At the ML-DFT-r2SCAN level, Ni₂Sn₂GeAuC (P6₃/mmc) shows an interband ε2 (1 eV) of 38.4.